Estimates, from a fitted model

Columns: ML-estimated formation enthalpy [eV/atom]; ML-estimated highest optical mode frequency [cm^-1]; ML-estimated volume per atom V₀ [Å³ per atom]; ML-estimated rigidity modulus [GPa]; ML-estimated bulk modulus [GPa]
Y$_{5}$Ti$_{4}$ -0.06 200 25 26 56
Cs$_{2}$NaTbCl$_{6}$ -2.50 270 31 11 21
Cs4Ho3Te2Br3O9 -2.41 730 24 15 30
Zr$_{3}$In$_{5}$ -0.45 200 22 52 90
Cu$_{1.9}$Ba$_{0.1}$O -0.70 610 13.6 18 90
EuAg2SnS4 -0.89 340 23 17 42
Mg3Cu -0.06 290 19.4 26 48
ScFePSe -1.18 390 17.0 46 80